Predictions of a model fitted to DFT for real and hypothetical materials (not simulated directly):

Calculations on Ca2Ir4Sn3Sb (P-4m2) with ML-r2SCAN yield an energy width ΔE of the hyperbolic window of 0.00 eV.
With ML-r2SCAN, we obtain for Li2Zn2In2Pb3 (Imm2) an energy width ΔE of the hyperbolic window of 0.00 eV.
With ML-r2SCAN, we obtain for La2Ti3Si (R-3m) an energy width ΔE of the hyperbolic window of 0.00 eV.
With ML-r2SCAN, we obtain for CaZn3Sn2 (Cmmm) an energy width ΔE of the hyperbolic window of 0.00 eV.